Yes — the room-temperature ML-estimated static dielectric constant of CeMgAsO is 13.6.
Chapter 3 focuses on Rb3La(AsS4)2, with an ML-estimated band gap of 2.0 electron volts.
We note that Ta2Pb3S8 has an ML-estimated fundamental gap of 1.21 eV.
Hint: Ba2Nd0.94La0.06NbO6 has an ML-estimated band gap of 3.94 electron volts.
Re: ML-estimated band gap of NbO2.81F0.19
It's 2.83 electron volts.
Key facts about Zn0.9Mg0.1Se
• ML-estimated thermal conductivity k: 5.3 W m⁻¹ K⁻¹
This thesis concerns RbGdHgSe3, which has an ML-estimated band gap of 1.8 eV.
Per our discussion, MnInRh2 has an ML-estimated specific resistance of 79 μΩ cm.
The standard ML-estimated forbidden gap of BaBe1.94Zn0.06N2 is 1.54 eV.
ML-estimated hardness of HfN0.95O0.05 at 300 K: 26.8 gigapascals
La0.9Cr0.1MnVO5 (ML-estimated band gap: 2.0 eV)
- S0.15O0.85: ML-estimated fundamental gap ~ 4.24 electron-volts
CeNdS3 sample notes — ML-estimated average volume per atom should be 23.6 Å³.
We take the ML-estimated fundamental band gap of In0.6Ga0.4P to be 1.85 eV.
> what's the room-temperature ML-estimated band gap of Hg0.84Cd0.16Se?
0.07 eV
K3TcC4S4O2 sample notes — ML-estimated energy gap should be 1.72 eV.